* amorphous Al0.42Si0.25Ti0.18Nb0.15O1.865: ML-r2SCAN+rVV10 (remark: a learned potential made the glass) density 3.27 g/cm³
* Be4B/3C-SiC(001) interface: ML-r2SCAN meta-GGA interface energy 2.13 J/m²